Surrogate-model predictions for real and hypothetical materials (not calculations)

| formula | symmetry | method | remark | result |
|---|---|---|---|---|
| (10-1)-oriented monoclinic CLi2O4 surface | #13 | ML-r²SCAN | - | valence band maximum below the vacuum level 6.12 eV |
| ML PtTe2 in contact with CoSi2(110) | - | ML-r²SCAN+rVV10 | - | rigid work of separation 1.15 J m-2 |
| melt-quenched amorphous Si20.2Ta11.1B1.3O62N5.4 | - | ML-r²SCAN+rVV10 | a learned potential made the glass | mass density 4.25 g/cm^3 |
| orthorhombic Cu8Ge2As | #71 | ML-r²SCAN | - | incompressibility 130 GPa |